Estimates, from a fitted model

Columns: ML-estimated formation enthalpy [eV/atom]; ML-estimated modulus of rigidity [GPa]
La2NbO2F7 is -3.91 34.7
Na₃MgBr₂Cl₃ is -2.06 12.4
cadmium carbide (Cd₂C₃) is 0.50 39.8
cerium carbide (CeC) is -0.47 40.4
PCl (P6₃/mmc, no. 194) is -0.52 5.4
lanthanum copper bromide (La₂Cu₃Br₁₂) is -1.31 8.3
Cs-Ni compound Cs₂Ni₇ is 0.08 23.2
Co-Bi-Al compound Co₂BiAl is -0.11 53
Li-In compound Li₁₇In₄ is -0.21 10.5
Zr-Pd compound ZrPd₅ is -0.55 66
SrAl3Co2 is -0.36 53
Co-Ca compound CoCa is 0.02 16.6
K3P7 is -0.43 7.6
yttrium cadmium oxide (Y₂Cd₂O₅) is -2.74 46.2
sodium strontium selenide (Na₂Sr₃Se₄) is -1.92 21.1
Ga2Cu3 is -0.11 48.2
potassium rhodium fluoride (K₃RhF₆) (Fm3̄m, no. 225) is -2.60 16.6
copper palladium selenide (Cu₃PdSe₄) is -0.21 18.8
Ni₂SO₄ is -1.33 49.8
europium tantalum nitride (Eu₂TaN₃) (C2/c, no. 15) is -1.50 75
K(CuTe)₂ is -0.49 12.3
K₈P₂O is -0.63 8.8
Ba₈As₂O₁₃ is -2.77 35.3
beryllium aluminum selenide (BeAl₂Se₄) is -1.05 31.4